Properties predicted by machine learning for materials that may not exist (not first-principles results)

When Cu3NbSe4(110) (P-43m) grown on SiO2(10-10) (P3_221) is calculated with ML-r2SCAN+rVV10 with HSE06 band edges, the valence band lineup (film measured from the substrate) is 3.45 eV. When GaN(10-10) (P6_3mc) grown on BiAlO3(11-20) (R3c) is calculated with ML-r2SCAN+rVV10 with HSE06 band edges, the valence band lineup (film measured from the substrate) is 0.94 eV. We ran ML-r2SCAN+rVV10 with HSE06 band edges on P42/nmc Zn3P2(001) on Fd-3m ZnAl2S4(100) and found that its valence band lineup (film measured from the substrate) is 2.21 eV. When Xe(110) (Fm-3m) grown on SrMoO4(101) (I4_1/a) is calculated with ML-r2SCAN+rVV10 with HSE06 band edges, the valence band lineup (film measured from the substrate) is -1.27 eV. We ran ML-r2SCAN+rVV10 with HSE06 band edges on KLaS2(10-14) (R-3m) grown on ZrO2(110) (Fm-3m) and found that its valence band lineup (film measured from the substrate) is 1.28 eV. We ran ML-r2SCAN+rVV10 with HSE06 band edges on KHgF3(110) (Pm-3m) grown on Zn2SnO4(100) (Imma) [spinel (110)] and found that its valence band lineup (film measured from the substrate) is -0.02 eV. We ran ML-r2SCAN+rVV10 with HSE06 band edges on SrBi2O4(100) (C2/m) grown on ThS2(011) (Pnma) and found that its valence band lineup (film measured from the substrate) is -0.65 eV. When Fm-3m BaTe(100) on Fm-3m PbSe(110) is calculated with ML-r2SCAN+rVV10 with HSE06 band edges, the valence band lineup (film measured from the substrate) is -0.50 eV.